Estimates, from a fitted model

yeah SiTl3 has an ML-estimated elastic stiffness c_12 of 34.1 GPa